Estimated by a model fitted to DFT

CsCl-type YbIn (110)/hexagonal tungsten carbide (10-11)
functional: surrogate r2SCAN+rVV10
interface separation energy: 2.8 J m-2

Im-3m V(110) on P42/mnm SnO2(110)
functional: surrogate r2SCAN+rVV10
remark: this method failed a lab check: work of separation
interface separation energy: 4.1 J m-2

cubic TmAu (111)/rhombohedral cesium oxide (0001)
functional: surrogate r2SCAN+rVV10
remark: this method failed a lab check: work of separation
interface separation energy: 0.6 J m-2

orthorhombic Y3Ge5 (010)/hexagonal magnesium (0001)
functional: surrogate r2SCAN+rVV10
interface separation energy: 1.3 J m-2